Estimated by a model fitted to DFT

ML-estimated r2SCAN+rVV10 run on cubic Li₂Te(110) with a hexagonal Re(0001) overlayer (remark: this method failed a lab check: work of separation) finished: W_sep = 1.25 J m-2
ML-estimated r2SCAN+rVV10 run on cubic MgTe₂(110) with a monoclinic ZrTe₃(001) overlayer (remark: this method failed a lab check: work of separation) finished: W_sep = 0.26 J m-2
ML-estimated r2SCAN+rVV10 run on hexagonal CdSe(11-20) with a monoclinic NbSe₃(10-1) overlayer (remark: this method failed a lab check: work of separation) finished: W_sep = 0.27 J m-2
ML-estimated r2SCAN+rVV10 run on film of Hf(0001) on LaPO₄(001) (remark: this method failed a lab check: a work of adhesion's change between two substrates) finished: W_sep = 1.39 J m-2
ML-estimated r2SCAN+rVV10 run on α-Ga(001) with a hexagonal Zr(0001) overlayer finished: W_sep = 3.2 J m-2
ML-estimated r2SCAN+rVV10 run on film of Ta(110) on W-terminated W₂B(001) (remark: this method has passed no lab check, and failed one on pairs that react) finished: W_sep = 6.11 J m-2
ML-estimated r2SCAN+rVV10 run on Fm-3m CoSi2(111) on Pm-3n Nb3Au(111) finished: W_sep = 4.15 J m-2
ML-estimated r2SCAN+rVV10 run on Cmcm SrSn(010) on P312 SrGeTeO6(0001) (remark: this method failed a lab check: work of separation) finished: W_sep = 1.19 J m-2
ML-estimated r2SCAN+rVV10 run on Fm-3m Pt(110) on I4/m Ga2Te5(121) (remark: this method failed a lab check: work of separation) finished: W_sep = 2.65 J m-2
ML-estimated r2SCAN+rVV10 run on hexagonal ZrB₂(11-20) with a rhombohedral Pt₂Te₃(0001) overlayer finished: W_sep = 1.5 J m-2
ML-estimated r2SCAN+rVV10 run on orthorhombic RbO(001) with a hexagonal Ru₂B₃(10-10) overlayer (remark: this method failed a lab check: work of separation) finished: W_sep = 0.51 J m-2
ML-estimated r2SCAN+rVV10 run on orthorhombic BaI₂(001) with a trigonal ZrTe₂(0001) overlayer (remark: this method failed a lab check: work of separation) finished: W_sep = 0.23 J m-2
ML-estimated r2SCAN+rVV10 run on tetragonal Cu₂CdGeSe₄(001) with a cubic BaSnO₃(100) overlayer finished: W_sep = 0.74 J m-2
ML-estimated r2SCAN+rVV10 run on Td-WTe₂(001) with a hexagonal PdTe(0001) overlayer finished: W_sep = 0.88 J m-2
ML-estimated r2SCAN+rVV10 run on hexagonal PbI₂(0001) [4H polytype] with a tetragonal Ag₂BaGeS₄(100) overlayer finished: W_sep = 0.2 J m-2
ML-estimated r2SCAN+rVV10 run on Ba(110) on WO2(100) (tugarinovite structure) (remark: this method has passed no lab check, and failed one on pairs that react) finished: W_sep = 1.63 J m-2